Surrogate-model predictions

1. ceria (CeO2) in Fm-3m, Sr replacing a Ce atom paired with a Li atom at an interstitial site: surrogate HSE06 binding energy with the Fermi level at mid-gap 0.56 eV
2. θ-Al2O3 in C2/m, C on O's site next to Zr on Al's site: ML-HSE06 energy gain upon C_O(+2) + Zr_Al(+1) → C_O–Zr_Al(+3) -0.87 eV
3. monoclinic HfO2, complex of an extra, interstitial F atom and a Li interstitial: ML-estimated HSE06 binding energy (positive if they attract) (F_i(-1) + Li_i(+1) → F_i–Li_i(0)) 0.67 eV
4. wurtzite AlN, nearest-neighbor pair of an extra, interstitial Be atom and Sr substituting for Al: estimated HSE06 binding energy of the neutral pair 3.22 eV
5. hexagonal La2O3, single C atom replacing O in the first coordination shell of an extra Cr atom between lattice sites: ML-HSE06 pair binding energy at total charge +8 -1.17 eV
6. wurtzite ZnO, one Cl atom in place of a host O atom adjacent to Mg on the Zn sublattice: ML-estimated HSE06 binding energy, neutral complex from neutral partners -0.11 eV
7. monoclinic ZrO2, Ca on Zr's site next to W on Zr's site: surrogate HSE06 binding energy for E_F pinned at the conduction band's bottom -0.25 eV
8. diamond cubic Si in Fd-3m, V_Si-Cu_i complex: ML-estimated HSE06 reaction energy gain for v_Si(-2) + Cu_i(+1) → v_Si–Cu_i(-1) 2.03 eV
9. α-quartz SiO2, Zn on Si's site next to a vacancy of O: estimated HSE06 fixed-charge binding energy (q = 0) 5.17 eV
10. diamond-cubic Ge in Fd-3m, nearest-neighbour configuration of an interstitial O atom and substitutional Pd on the Ge site: ML-predicted HSE06 binding energy (positive if they attract) (Pd_Ge(0) + O_i(0) → Pd_Ge–O_i(0)) 0.54 eV
11. rutile GeO2, B_Ge-Zr_Ge complex: ML-estimated HSE06 energy lowering upon pairing, B_Ge(0) + Zr_Ge(0) → B_Ge–Zr_Ge(0) 0.4 eV
12. β-Si3N4, nearest-neighbor pair of Li substituting for Si and Ga replacing a Si atom: estimated HSE06 binding energy (positive if they attract) (between neutral defects) 0.71 eV
13. hafnon, HfSiO4, P at a site normally held by Si directly beside the Mg_Si substitutional defect: estimated HSE06 energy released by the reaction Mg_Si(-1) + P_Si(+1) → Mg_Si–P_Si(0) 0.51 eV
14. zinc-blende SiGe, Au at a site normally held by Ge immediately neighbouring Pt on the Si sublattice, an ordered alloy: ML-predicted HSE06 charge-conserving binding energy for Au_Ge(-1) + Pt_Si(-1) → Au_Ge–Pt_Si(-2) 0.8 eV
15. 4H-SiC in P63mc, 1NN complex of As at a site normally held by Si with a single Mn atom replacing C: surrogate HSE06 equilibrium binding energy at the valence band's top -0.72 eV
16. diamond, Ba in place of one C atom paired with S in place of one C atom: surrogate HSE06 binding energy (positive if they attract) (between neutral defects) 6.56 eV